Learned estimates of DFT results for possibly hypothetical materials (not first-principles results).

## amorphous Ga2O3-doped SrO (9.9 mol% Ga2O3)
ML-r2SCAN+rVV10 results
remark: a learned potential made the glass
formation energy E_f: -2.8 eV/atom